| compound | space group | system | theory | remark | result |
|---|---|---|---|---|---|
| Zn0.5Cd0.5S0.8125Te0.1875–GaSb0.5625As0.4375 heterointerface grown on InP(001) | - | - | ML-HSE06+SOC | this method failed a lab check | electron barrier from the first layer into the second 0.18 eV |
| InGeSe glass (atomic ratio In:Ge:Se = 47:13:40) | - | - | ML-r²SCAN with HSE06's shift | a learned potential made the glass; this method failed a lab check | estimated Tauc gap 0.47 eV |
| Zr–Si–La–Ti–O glass (12.2 at.% Zr, 10.5 at.% Si, 9.4 at.% La, 2.8 at.% Ti and 65.1 at.% O) | - | - | ML-r²SCAN | a learned potential made the glass | static dielectric constant 16.9 |
| HfTcSb(110) | F-43m | - | ML-r²SCAN | - | surface energy 1.31 J/m2 |
| AcWIO3 | Cmc21 | - | ML-r²SCAN+rVV10 | without LO-TO splitting | highest zone-center phonon frequency 738 cm-1 |
| Ca2Pd4AgGa3 | P-4m2 | - | ML-r²SCAN | - | bulk modulus 93 GPa |
| LuSc5WN8 | Immm | (011) surface | ML-r²SCAN | - | ionization energy 4.22 eV |
| BaSn2O2As2(010) | Pbcn | from the bulk band edges | ML-r²SCAN | - | ionization energy 4.40 eV |
| R-3c AlF3(01-12) on P212121 Ag2GeO3(010) | - | - | ML-r²SCAN+rVV10 with HSE06 band edges | - | valence offset (film less substrate) -4.81 eV |
| Fm-3m rhodium (111) contact to I-42d copper aluminum disulfide (101) | - | - | ML-r²SCAN+rVV10 with HSE06 band edges | this method failed a lab check | electron barrier 1.84 eV |
| SrDy2CuO5 | Pnma | - | ML-r²SCAN | without LO-TO splitting | highest zone-center phonon frequency 624 cm-1 |
| Nb–Te–O glass (16.5 at.% Nb, 14.1 at.% Te and 69.4 at.% O) | - | - | ML-r²SCAN+rVV10 | a learned potential made the glass | density 4.89 g/cm³ |
| Mn8BeNb3Ni2Rh | P-4 | - | ML-r²SCAN | - | bulk modulus 125 GPa |
| KRbPo4BiSb | P-1 | - | ML-r²SCAN+rVV10 | - | shear modulus 9.0 GPa |
| CaLa2Fe3C6 | Amm2 | - | ML-r²SCAN | - | bulk modulus 122 GPa |
| film of P-43m copper niobium sulfide (100) on Fd-3m zinc gallate (111), lattice match 2 | - | - | ML-r²SCAN+rVV10 | this method failed a lab check | work of separation 1.68 J/m² |
| amorphous Ge23Si21Ga15S41 | - | - | an ML model of a learned potential | - | density 3.19 g/cm³ |
| Tl2SrCdBr6 | R-3 | - | ML-r²SCAN+rVV10 | - | estimated band gap 3.68 eV |
| Cs2Li6Sb2Te | R-3m | - | ML-r²SCAN+rVV10 | - | mean electron effective mass 0.42 m_e |
| CaIn/a-HfSiO4 gate stack | - | - | ML-r²SCAN | a learned potential made the glass; this method failed a lab check | effective work function 3.68 eV |
| platinum (001) on scandium oxide (110) | - | - | ML-r²SCAN+rVV10 with HSE06 band edges | - | electron barrier 3.01 eV |
| Ni(La) alloy at 400 K | - | - | ML-r²SCAN | - | free energy of segregation to grain boundaries -2.19 eV |
| LiGaS2 | P3m1 | - | ML-r²SCAN | - | electronic permittivity by r2SCAN 5.01 |
| CsRbAc2Se2S2 | R-3m | - | ML-r²SCAN+rVV10 | - | bulk modulus 36.8 GPa |